{"formula": "TaB2(10-11) on ZnSnSb2(110)", "xc": "ML-r²SCAN+rVV10 with HSE06 band edges", "remark": "this method failed a lab check", "n-type Schottky barrier [eV]": 0.15}
{"formula": "ScPt(110) on CdCN2(01-12)", "xc": "ML-r²SCAN+rVV10 with HSE06 band edges", "remark": "this method failed a lab check", "n-type Schottky barrier [eV]": 1.54}
{"formula": "Na(100) on KBr(100)", "xc": "ML-r²SCAN+rVV10 with HSE06 band edges", "remark": "this method failed a lab check", "n-type Schottky barrier [eV]": 0.70}
{"formula": "FePt(100) on HfPdSn(110)", "xc": "ML-r²SCAN+rVV10 with HSE06 band edges", "remark": "this method failed a lab check", "n-type Schottky barrier [eV]": 0.25}
{"formula": "LaGa2(10-12) on Ba2In2O5(100)", "xc": "ML-r²SCAN+rVV10 with HSE06 band edges", "remark": "this method failed a lab check", "n-type Schottky barrier [eV]": -0.05}
{"formula": "TiAl3(101) on Cu2SiS3(010)", "xc": "ML-r²SCAN+rVV10 with HSE06 band edges", "remark": "this method failed a lab check", "n-type Schottky barrier [eV]": 1.32}
{"formula": "TmMg(110) on PrBr3(10-11)", "xc": "ML-r²SCAN+rVV10 with HSE06 band edges", "remark": "this method failed a lab check; 4f levels left out", "n-type Schottky barrier [eV]": 0.64}
{"formula": "NdGa2(0001) on SrCN2(01-12)", "xc": "ML-r²SCAN+rVV10 with HSE06 band edges", "remark": "this method failed a lab check; 4f levels left out", "n-type Schottky barrier [eV]": 0.94}
{"formula": "CuS2(100) on Bi2Te2Se(0001)", "xc": "ML-r²SCAN+rVV10 with HSE06 band edges", "remark": "this method failed a lab check", "n-type Schottky barrier [eV]": -0.11}
{"formula": "I41md TaAs(001) on P-3m1 Ba5Ta4O15(0001)", "xc": "ML-r²SCAN+rVV10 with HSE06 band edges", "remark": "this method failed a lab check", "n-type Schottky barrier [eV]": 0.33}
{"formula": "Co2Si(100) on LiF(100), coincidence cell 2", "xc": "ML-r²SCAN+rVV10 with HSE06 band edges", "remark": "this method failed a lab check", "n-type Schottky barrier [eV]": 5.10}
{"formula": "WN(0001) on AlInP2(100) [zincblende (110)]", "xc": "ML-r²SCAN+rVV10 with HSE06 band edges", "remark": "this method failed a lab check", "n-type Schottky barrier [eV]": 0.73}
{"formula": "Ni3Si(110) on rhombohedral InSe(0001)", "xc": "ML-r²SCAN+rVV10 with HSE06 band edges", "remark": "this method failed a lab check", "n-type Schottky barrier [eV]": 0.27}
{"formula": "Mo2C(010) on WO3(001)", "xc": "ML-r²SCAN+rVV10 with HSE06 band edges", "remark": "this method failed a lab check", "n-type Schottky barrier [eV]": -0.83}
{"formula": "P3112 V6C5(0001) on Pnma MoO3(100)", "xc": "ML-r²SCAN+rVV10 with HSE06 band edges", "remark": "this method failed a lab check", "n-type Schottky barrier [eV]": 0.21}
{"formula": "cubic TaN(100) on Ge(100)", "xc": "ML-r²SCAN+rVV10 with HSE06 band edges", "remark": "this method failed a lab check", "n-type Schottky barrier [eV]": 0.95}
{"formula": "CuAu3(100) on 6H SiC(10-10)", "xc": "ML-r²SCAN+rVV10 with HSE06 band edges", "remark": "this method failed a lab check", "n-type Schottky barrier [eV]": 1.74}
{"formula": "P6/mmm YSi2(10-11) on C2/c NdNbO4(22-1)", "xc": "ML-r²SCAN+rVV10 with HSE06 band edges", "remark": "this method failed a lab check; 4f levels left out", "n-type Schottky barrier [eV]": 0.99}
{"formula": "Fm-3m GdSb(100) on Cmc21 K2Se3(110)", "xc": "ML-r²SCAN+rVV10 with HSE06 band edges", "remark": "this method failed a lab check; 4f levels left out", "n-type Schottky barrier [eV]": 0.46}
{"formula": "hexagonal NbN(10-10) on CaO(100)", "xc": "ML-r²SCAN+rVV10 with HSE06 band edges", "remark": "this method failed a lab check", "n-type Schottky barrier [eV]": 4.40}
{"formula": "RuAl(100) on AlNbO4(110)", "xc": "ML-r²SCAN+rVV10 with HSE06 band edges", "remark": "this method failed a lab check", "n-type Schottky barrier [eV]": 1.31}
{"formula": "Im-3m Ta(100) on Fm-3m SrS(100)", "xc": "ML-r²SCAN+rVV10 with HSE06 band edges", "remark": "this method failed a lab check", "n-type Schottky barrier [eV]": 0.19}
{"formula": "C2/m NbAs2(001) on Pnma LaGaO3(001), fit 2", "xc": "ML-r²SCAN+rVV10 with HSE06 band edges", "remark": "this method failed a lab check", "n-type Schottky barrier [eV]": 1.66}
{"formula": "PdCu3(111) on hexagonal MoTe2(0001)", "xc": "ML-r²SCAN+rVV10 with HSE06 band edges", "remark": "this method failed a lab check", "n-type Schottky barrier [eV]": 0.36}
{"formula": "Pt2Ge3(100) on BaF2(111)", "xc": "ML-r²SCAN+rVV10 with HSE06 band edges", "remark": "this method failed a lab check", "n-type Schottky barrier [eV]": 3.29}
{"formula": "Pt(110) on AgLaOS(001), coincidence cell 3", "xc": "ML-r²SCAN+rVV10 with HSE06 band edges", "remark": "this method failed a lab check", "n-type Schottky barrier [eV]": 1.44}
{"formula": "ScSe(100) on MgWO4(110), coincidence cell 3", "xc": "ML-r²SCAN+rVV10 with HSE06 band edges", "remark": "this method failed a lab check", "n-type Schottky barrier [eV]": 0.30}
{"formula": "Pm-3n Nb3Te(100) on F-43m GaP(100)", "xc": "ML-r²SCAN+rVV10 with HSE06 band edges", "remark": "this method failed a lab check", "n-type Schottky barrier [eV]": 1.40}
{"formula": "Fm-3m Pd(111) on Cmcm MgTi2O5(110)", "xc": "ML-r²SCAN+rVV10 with HSE06 band edges", "remark": "this method failed a lab check", "n-type Schottky barrier [eV]": 1.22}
{"formula": "V3Sn(100) on cubic C(110)", "xc": "ML-r²SCAN+rVV10 with HSE06 band edges", "remark": "this method failed a lab check", "n-type Schottky barrier [eV]": 4.10}
{"formula": "NbAs2(001) on Cs2TeCl6(110)", "xc": "ML-r²SCAN+rVV10 with HSE06 band edges", "remark": "this method failed a lab check", "n-type Schottky barrier [eV]": 0.82}
{"formula": "C2/m CuAl(001) on I-42d MgSiAs2(100), fit 2", "xc": "ML-r²SCAN+rVV10 with HSE06 band edges", "remark": "this method failed a lab check", "n-type Schottky barrier [eV]": 0.93}